1. SnPd2Zr2Ge (No. 6): ML-PBEsol bulk modulus B 138 GPa
2. RhNiNb2 (No. 139): ML-r2SCAN ωp 6.72 eV